Estimates, from a fitted model

# ML-estimated bandgap [eV]; ML-estimated optical dielectric constant; ML-estimated Debye temperature [K]
BeAl1.88Sc0.12O4: 8.2 3.05 990
Ti0.96H0.04SnO3: 1.9 5.4 300
Na2SrSiS4: 4.3 4.10 300
Sr3SmTa3O12: 4.5 4.05 400
Ag3OBr0.5I0.5: 1.2 5.8 140
K2Mn0.05Co0.95Se2 [Ibam]: 1.9 3.98 180
AgBO2: 3.0 3.32 280
Ce3PrMn6Cu3O15: 1.6 6.0 400
CsNbGe2O7: 4.1 3.30 370
HgBr0.85I0.15: 2.5 5.3 100
Hg3Bi2(SBr4)2: 2.8 5.6 120
Eu2Mn0.97Co0.03Ge2O7: 2.7 3.27 350
Nd3ScVGa3O13: 3.3 4.04 450
Fe0.5Os0.5P2: 0.56 17.2 620
Ge2H2Mn4O9: 3.6 3.26 430
La2.4Ce0.6PSe5Br2: 1.9 6.3 210
Pb0.12Ba0.88Br2: 4.8 3.49 150
HfSnSe4: 1.0 9.3 190
ScHg5CP0.85As0.15O4F: 2.2 5.3 180
Rb8.98Na0.02Bi13S24: 1.3 8.6 190
K4Hf3Te0.25Se13.75: 1.9 6.3 170
CuGa0.51In0.49S2: 1.9 6.6 310
Co2S3: 0.52 13.9 450
Cd0.01Ga0.99As0.99S0.01: 1.4 10.9 330
RbH2(BrO3)3 [P1]: 5.1 2.98 230
RhGeSe3: 1.2 11.5 220
Gd3Si5ON9 [Pbcm]: 4.1 4.87 570
Tl3SiO3F: 3.3 4.14 170
KAgBr2 [Cmcm]: 3.6 3.33 150
NaCr0.3Nd0.7S2: 1.9 5.4 300
ZnS0.7Te0.3: 2.8 5.8 290
Rb4Ag3Bi9Se17: 0.58 13.5 170